Estimates for ideal, clean interfaces

According to ML-predicted r2SCAN+rVV10, Fm-3m Pd(111) on R-3m RbLaO2(0001) (remark: this method failed a lab check: work of separation) has a work per unit area to separate the interface into two free surfaces of 0.58 J/m^2.
At the ML-predicted r2SCAN+rVV10 level, P6/mmm MgB2(10-10) on Ibam V6Si5(011) shows a work per unit area to separate the interface into two free surfaces of 4.79 J/m^2.
According to ML-predicted r2SCAN+rVV10, SrIn2P2 (0001) [P63/mmc] deposited on Ba2PbO4 (110) [I4/mmm] has a work per unit area to separate the interface into two free surfaces of 1.74 J/m^2.
According to ML-predicted r2SCAN+rVV10, MoO2 (100) [P21/c] deposited on Mg2Si (110) [Fm-3m] (remark: this method failed a lab check: work of separation) has a work per unit area to separate the interface into two free surfaces of 1.54 J/m^2.
At the ML-predicted r2SCAN+rVV10 level, Ni2Si (001) [Pnma] deposited on CaAg (111) [Cmcm] shows a work per unit area to separate the interface into two free surfaces of 2.53 J/m^2.
At the ML-predicted r2SCAN+rVV10 level, Ag (111) [Fm-3m] deposited on YSi2 (10-11) [P6/mmm] shows a work per unit area to separate the interface into two free surfaces of 1.68 J/m^2.
According to ML-predicted r2SCAN+rVV10, Pnma Ba3GeO(010) on P4/nmm WO3(001) has a work per unit area to separate the interface into two free surfaces of 1.64 J/m^2.
At the ML-predicted r2SCAN+rVV10 level, BiOBr (001) [P4/nmm] deposited on Ca3Ti2O7 (100) [Cmc21] shows a work per unit area to separate the interface into two free surfaces of 0.43 J/m^2.